These calculated values have been blurred a little, so none is exact

monoclinic HfO2, one Ta atom in place of a host Hf atom next to the Sr-on-Hf substitution
functional: approximate HSE06
remark: the host may rearrange around Sr_Hf(0)
binding energy (positive if they attract) (between neutral defects): 3.6 eV

alpha-quartz SiO2 (space group P3221), nearest-neighbour configuration of the Zr_Si substitutional defect and substitutional Sn on the Si site
functional: approximate HSE06
binding energy (positive if they attract) (Sn_Si(0) + Zr_Si(0) → Sn_Si–Zr_Si(0)): -0.05 eV

4H-SiC (space group P63mc), B_C-V_Si complex
functional: approximate HSE06
remark: B_C–v_Si(-1) can rearrange into a lower defect; B_C–v_Si can rearrange into a lower defect; v_Si can rearrange into a lower defect
energy gain upon B_C(-1) + v_Si(0) → B_C–v_Si(-1): 1.31 eV

monoclinic ZrO2 (space group P21/c), N-on-O substitution with Ti substituting for Zr as its nearest neighbour
functional: approximate HSE06
binding energy of the complex formed via N_O(+2) + Ti_Zr(0) → N_O–Ti_Zr(+2): 0.69 eV